V [P63/mmc], dilute Ca solute by ML-r2SCAN => solution energy referenced to the solute's elemental chemical potential 3.32 eV
amorphous Cu84Al16 oxynitride with 18% N by ML-r²SCAN+rVV10 (remark: a learned potential made the glass) => density (d) 5.03 g/cm^3
gallium orthophosphate [Pnc2, no. 30] by ML-r2SCAN => CBM effective mass 0.52 m0
Au(111) on Ca-ended CaSnO3(010) (orthorhombic perovskite structure) by ML-r²SCAN+rVV10 (remark: this method failed a lab check) => interfacial cleavage energy 0.81 J/m^2
fcc Pd(111) covered by monoclinic Ta₂O₅(100) by ML-r²SCAN+rVV10 (remark: this method failed a lab check) => work of separation (WoS) 1.39 J/m^2
Zr₄Be₁₅Nb₃C₂I₁₆(110) slab [I4/m, no. 87] by ML-r2SCAN => surface energy per unit area 0.03 J/m^2
Pt₃Sn(111)/C-terminated WC(0001) interface by ML-r²SCAN+rVV10 (remark: this method failed a lab check) => interfacial cleavage energy 3.85 J/m^2
Rh₂Pt₆Sn [P4₂/mnm, no. 136] by ML-r2SCAN => predicted VBM–CBM gap 0.00 eV
Ge₅₆As₂₅S₁₉ glass (at.%) by ML-r²SCAN+rVV10 (remark: a learned potential made the glass) => formation energy 0.03 eV per atom
Y₂InAl₂ [Cmmm, no. 65] by ML-r²SCAN+rVV10 => formation energy -0.58 eV per atom
YAu2Sn [P-3m1] by ML-r2SCAN => plasma frequency 4.88 eV
Cs₂CrGa₂Se₅S [P1̄, no. 2], sulfur-on-cesium antisite, in the growth environment that most promotes this defect by ML-r²SCAN with HSE06 band edges (remark: further charges may be stable) => formation energy with the Fermi level at midgap 1.37 eV
trigonal CaO₂H₂(0001) covered by NaTl-type LiGa(111) by ML-r²SCAN+rVV10 (remark: this method failed a lab check) => work of separation (WoS) 0.58 J/m^2
TiTe₂/1L-ZrS₂ by ML-r²SCAN+rVV10 with HSE06 band edges (remark: this method failed a lab check) => electron barrier height 0.28 eV
ScPd₃–InGaP₂(110) interface by ML-r2SCAN => interfacial energy 0.18 J/m^2
CaCu₃Mn₄O₁₂ [Pbcn, no. 60] by ML-r2SCAN (remark: without LO-TO splitting) => maximum zone-center phonon frequency (no LO-TO splitting) 711 cm-1
In₀.₅₆₂₅Ga₀.₄₃₇₅As₀.₁₂₅Sb₀.₈₇₅/InAlAs (50% In) heterostructure (substrate: CdS₀.₁₂₅Se₀.₈₇₅(001)) by ML-HSE06+SOC (remark: this method failed a lab check) => conduction band offset Ec(In₀.₅Al₀.₅As) − Ec(In₀.₅₆₂₅Ga₀.₄₃₇₅As₀.₁₂₅Sb₀.₈₇₅) -0.03 eV
orthorhombic BaMgF₄(010) covered by cubic BaF₂(110) by ML-r²SCAN+rVV10 (remark: this method failed a lab check) => work of separation (WoS) 0.62 J/m^2
TiTa₂₄W₇ [Fmmm, no. 69], titanium vacancy hopping, path: the easiest by ML-r²SCAN on a learned potential's paths => activation barrier for hopping 1.82 eV
Rh₃InGa₂(110) slab [P4/mmm, no. 123] by ML-r2SCAN => work function 4.77 eV
C₁₃H₁₆Zr₄Se [P2₁, no. 4] by ML-HSE06 => predicted VBM–CBM gap 2.55 eV
LaAlO3/CaSn0.5Ge0.5O3 on LaAlO3(001) by an ML model of a dielectric-dependent hybrid+SOC (remark: this method failed a lab check) => conduction band offset Ec(CaSn₀.₅Ge₀.₅O₃) − Ec(LaAlO₃) -1.13 eV
InAl₂N₃ [P6₁, no. 169] by ML-r²SCAN+rVV10 => G 100 GPa
Pt₂Fe₃ [Cmce, no. 64] by ML-r²SCAN, quasi-harmonic to first order => r2SCAN-calculated average linear thermal expansivity at T = 300 K 11.2 ppm/K